Estimates, from a fitted model

For each compound: ML-estimated band-gap energy [eV]; ML-estimated formation enthalpy [eV per atom]; ML-estimated ε_0; ML-estimated point of fusion [K]; ML-estimated total thermal conductivity [W/(m K)]
SrAg₁.₅Li₀.₅O₂: 2.54 -1.6 12 1352 1.62
Li2Ge0.98Si0.02O3 (space group Cmc21): 5.95 -2.3 6.7 1455 7.1
ZrMo₂Se₀.₃₂O₇.₆₈ (space group C2/c, monoclinic): 2.57 -2.4 12 1338 2.42
K2SmSi2Te7: 1.30 -0.8 12 996 0.59
CuAl₀.₃₁Ga₀.₆₉Te₂: 1.46 -0.39 11 1124 3.86
Ba₂Ce₂O₉Tb₂: 3.50 -3.6 22 2163 2.15
EuCd₂As₀.₀₄Sb₁.₉₆: 0.49 -0.59 22 1136 1.88
Be₂Cs₅F₉: 9.38 -3.3 6.4 843 0.89
CsSrAsO₄: 5.32 -2.4 10 1537 1.58
La3RbZn4O9: 3.57 -2.6 19 1754 2.03
KYbZnS3: 2.47 -1.7 10 1446 1.84
KBi: 0.20 -0.44 13 815 4.20
Mg₂TeO: 2.94 -1.9 12 1638 3.71
iron(III) iodide: 2.65 -0.30 6.6 619 1.11
Sb₂Fe₄O₉: 1.88 -1.6 15 1678 5.2
Sr₁.₅Ba₀.₅PdO₄: 1.46 -2.1 15 1705 1.92
Sr₀.₈Ca₀.₂ReH₉: 3.81 -0.22 9 666 2.10
Fe0.98Ir0.02AsTe: 0.28 -0.24 32 1271 6.0
In0.7Cr0.3Se: 0.90 -0.57 18 1063 1.05
Al₄Ge₅: 0.95 -0.06 31 772 5.6
KBr₀.₈H₀.₂: 5.96 -1.7 5.7 869 1.45
Ho₂Ge₂Se₇: 1.58 -1.1 12 1263 1.14
Zn0.3Sn1.7N2: 1.55 0.01 18 1309 9.1
NaMgCl₃: 7.39 -2.2 7.2 781 1.65